Surrogate-model predictions

{"compound": "rhombohedral LaAlO3", "system": "vacant Al site next to interstitial O (Va_Al–O_i)", "method": "ML-DFT-HSE06", "association energy (Va_Al[+1] + O_i[0] ⇌ (Va_Al–O_i)[+1], > 0 is attractive) [eV]": 2.21}